{"formula": "ZnGa2O4(111)/Sr3V2O8(0001) stack", "xc": "ML-r2SCAN+rVV10 with HSE06 band edges", "valence-band offset (film minus the substrate) [eV]": 0.93}
{"formula": "BeO(10-10)/NdScO3(001) stack", "xc": "ML-r2SCAN+rVV10 with HSE06 band edges", "remark": "4f levels left out", "valence-band offset (film minus the substrate) [eV]": -0.68}
{"formula": "ZnGeAs2(110)/LaGaO3(001) stack", "xc": "ML-r2SCAN+rVV10 with HSE06 band edges", "valence-band offset (film minus the substrate) [eV]": 3.77}
{"formula": "P21/c Ba2TiO4(10-1) on P21/m ZrSe3(001)", "xc": "ML-r2SCAN+rVV10 with HSE06 band edges", "valence-band offset (film minus the substrate) [eV]": -0.72}